| Formula | Space group | Functional | Remark | Predicted band gap [eV] |
|---|---|---|---|---|
| Yb2Mn12P7 | P-6 | ML-HSE06 | - | 0.00 |
| rhombohedral FrPd2O3 | R-3m, rhombohedral | ML-HSE06 | - | 2.25 |
| monoclinic TlY2BiO7 | C2, monoclinic | ML-HSE06 | - | 2.28 |
| monoclinic LiNdTi2O6 | P21/m, monoclinic | ML-PBE0 | 4f levels left out | 5.19 |